Estimates for ideal, clean interfaces

* tetragonal TiH2 (101)/trigonal Cs2PtC2 (11-20) interface: estimated r2SCAN+rVV10 (remark: this method failed a lab check: work of separation) ideal work of separation 0.9 J/m2
* Fd-3m LaRh2(111) on Fddd TiSi2(001): estimated r2SCAN+rVV10 ideal work of separation 3.1 J/m2
* orthorhombic Cu2SnTe3 (101)/TaN (11-20) (P-6m2) interface: estimated r2SCAN+rVV10 ideal work of separation 2 J/m2
* orthorhombic IrSi (010)/tetragonal MnPd (101) interface: estimated r2SCAN+rVV10 ideal work of separation 3.2 J/m2
* B2 PrMg (100)/orthorhombic ScGe2 (010) interface: estimated r2SCAN+rVV10 ideal work of separation 2.8 J/m2
* rhombohedral GeTe (11-20)/antiperovskite Sr3BiN (110) interface: estimated r2SCAN+rVV10 ideal work of separation 0.8 J/m2
* Be (0001)/Nb2C (01−11) interface: estimated r2SCAN+rVV10 (remark: this method has passed no lab check, and failed one on pairs that react) ideal work of separation 3.6 J/m2
* cubic MgAu (110)/cubic LaPb3 (110) interface: estimated r2SCAN+rVV10 ideal work of separation 1.3 J/m2
* hexagonal ZnO (10-10)/rhombohedral MgPdF6 (0001) interface: estimated r2SCAN+rVV10 ideal work of separation 1.1 J/m2
* B2 TiRe (100)/tetragonal MnAl (001) interface: estimated r2SCAN+rVV10 ideal work of separation 5.2 J/m2
* trigonal La2O2S (0001)/rhombohedral NaLuS2 (0001) interface: estimated r2SCAN+rVV10 ideal work of separation 0.5 J/m2
* P42/mnm SnO2(110) on Fm-3m Mg2Si(110): estimated r2SCAN+rVV10 ideal work of separation 1.8 J/m2